Estimated by a model fitted to DFT

ML-estimated r2SCAN run on AlAs (space group F-43m), P migration by the vacancy mechanism, zinc-blende, on As's site, paired with a vacancy of As, charge +1 finished: migration barrier = 2.53 eV
ML-estimated HSE06 run on La2O3 (space group P-3m1), Zr migration by the interstitial mechanism, hexagonal, charge 0 finished: migration barrier = 1.45 eV
surrogate r2SCAN run on hexagonal GaN (space group P6₃mc, No. 186), diffusion of interstitial Cu, wurtzite, +2 charge state finished: migration barrier = 0.89 eV
surrogate r2SCAN run on tetragonal SrTiO₃ (space group I4/mcm, No. 140), diffusion of O-site Cl via O vacancies, tetragonal, +1 charge state finished: migration barrier = 2.06 eV
ML-predicted r2SCAN run on hexagonal SiC (space group P6₃mc, No. 186), diffusion of interstitial Cr, 4H, +2 charge state finished: migration barrier = 3.17 eV
ML-r2SCAN run on hexagonal ZnO (space group P6₃mc, No. 186), diffusion of interstitial Al, wurtzite, +1 charge state finished: migration barrier = 1.14 eV
ML-predicted r2SCAN run on monoclinic HfO₂ (space group P2₁/c, No. 14), diffusion of interstitial B, monoclinic, -1 charge state finished: migration barrier = 1.66 eV
ML-predicted HSE06 run on SiO2 (space group P3221), P migration by the vacancy mechanism, α-quartz, on O's site, paired with a vacancy of O, charge -1 finished: migration barrier = 4.98 eV
ML-HSE06 run on cubic Si (space group Fd3̄m, No. 227), diffusion of Si-site Cr via Si vacancies, diamond-cubic, neutral finished: migration barrier = 1.59 eV
ML-estimated r2SCAN run on YF3 (space group Pnma), As migration by the interstitial mechanism, orthorhombic, charge +1 finished: migration barrier = 0.96 eV
ML-predicted r2SCAN run on Cu2O (space group Pn-3m), Fe migration by the interstitial mechanism, cuprite, charge 0 finished: migration barrier = 0.51 eV
surrogate r2SCAN run on hexagonal Co (space group P6₃/mmc, No. 194), diffusion of Co-site F via Co vacancies, hcp finished: migration barrier = 0.72 eV
ML-estimated r2SCAN run on tetragonal GeO₂ (space group P4₂/mnm, No. 136), diffusion of interstitial Cr, rutile, +1 charge state finished: migration barrier = 0.54 eV
ML-predicted r2SCAN run on cubic BAs (space group F4̄3m, No. 216), diffusion of interstitial Mn, zinc-blende, neutral finished: migration barrier = 1.69 eV
ML-predicted r2SCAN run on TaC (space group Fm-3m), Pd migration by the vacancy mechanism, rock-salt, on Ta's site, paired with a vacancy of Ta finished: migration barrier = 4.14 eV
estimated r2SCAN run on cubic ZnS (space group F4̄3m, No. 216), diffusion of interstitial Ta, zinc-blende, +2 charge state finished: migration barrier = 1.28 eV
ML-estimated r2SCAN run on cubic Ge (space group Fd3̄m, No. 227), diffusion of Ge-site Li via Ge vacancies, diamond-cubic, -1 charge state finished: migration barrier = 1.18 eV
estimated HSE06 run on rhombohedral LiTaO₃ (space group R3c, No. 161), diffusion of interstitial Sb, rhombohedral, +1 charge state finished: migration barrier = 1.09 eV
estimated r2SCAN run on cubic Y₂O₃ (space group Ia3̄, No. 206), diffusion of Y-site Nb via Y vacancies, bixbyite, -1 charge state finished: migration barrier = 3.3 eV
ML-estimated HSE06 run on tetragonal ZrSiO₄ (space group I4₁/amd, No. 141), diffusion of interstitial C, zircon-type, +4 charge state finished: migration barrier = 1.96 eV
ML-r2SCAN run on cubic Mo (space group Im3̄m, No. 229), diffusion of Mo-site Fe via Mo vacancies, bcc finished: migration barrier = 1.43 eV
estimated r2SCAN run on tetragonal TiO₂ (space group P4₂/mnm, No. 136), diffusion of Ti-site Sb via Ti vacancies, rutile, -3 charge state finished: migration barrier = 2.22 eV
ML-HSE06 run on hexagonal BeO (space group P6₃mc, No. 186), diffusion of Be-site Ga via Be vacancies, wurtzite, -1 charge state finished: migration barrier = 2.01 eV
ML-estimated r2SCAN run on rhombohedral YOF (space group R3̄m, No. 166), diffusion of interstitial vanadium, rhombohedral, +1 charge state finished: migration barrier = 1.97 eV